formula, method, remark, Young's modulus [GPa]
B₂₀C₇₄H₆ glass (2.493 g/cm3), ML-r2SCAN+rVV10, a learned potential made the glass, 357
amorphous Ge46Si16S38, ML-r2SCAN+rVV10, a learned potential made the glass, 45.5
non-crystalline Co₇₂B₂₆Zr₂, ML-DFT-r2SCAN, a learned potential made the glass; the modulus is about 15% above a fully relaxed glass's, 192
Sb₁₆Al₂₄Ge₁₁Te₄₉ glass, ML-r2SCAN+rVV10, a learned potential made the glass, 30.4
amorphous Sb49B37Al14 oxide, ML-r2SCAN+rVV10, a learned potential made the glass, 61
Sb₂₆Si₉Se₆₁S₄ glass, ML-r2SCAN+rVV10, a learned potential made the glass, 16.8
Si₅₆N₃₉O₅ glass (2.690 g/cm3), ML-r2SCAN+rVV10, a learned potential made the glass, 180
43.8Al₂O₃-35.4SiO₂-10Y₂O₃-10.8CaO glass (mol%), ML-r2SCAN+rVV10, a learned potential made the glass, 110